Values estimated by a neural network for materials that may not exist (not calculations)

## Zr3Ru2Si3 (Cmcm), Si migration by the interstitial mechanism, path: the easiest
ML-r2SCAN on a learned potential's paths results
diffusion energy barrier: 1.8 eV

## KBaPbF5 (P3m1)
ML-HSE results
clamped-ion dielectric permittivity ε(∞): 2.4

## amorphous (ZnO)$_{0.731}$(In$_{2}$O$_{3}$)$_{0.198}$(ZrO$_{2}$)$_{0.072}$
ML-r2SCAN+rVV10 results
remark: a learned potential made the glass
ρ: 6.1 g cm⁻³

## BaNbO$_{6}$U (P$\bar{3}$1c), at 300 K
ML-r2SCAN+U results
isotope-pure lattice thermal conductivity (LTC): 2.7 W/m·K

## amorphous Al$_{0.77}$Si$_{0.23}$O$_{0.427}$N$_{0.792}$
ML-r2SCAN+rVV10 results
remark: a learned potential made the glass
ρ: 3.1 g cm⁻³

## CuPt$_{2}$Si (Cmcm)
ML-r²SCAN results
incompressibility: 207 GPa

## B$_{14}$Nb$_{9}$O$_{48}$Rb$_{7}$Zr (I2$_{1}$2$_{1}$2$_{1}$)
ML-r²SCAN results
hole effective mass: 10 m_0

## Ir$_{2}$OSi$_{2}$ (I4/mmm)
ML-r²SCAN results
average linear thermal expansion coefficient at room temperature: 6 ppm/K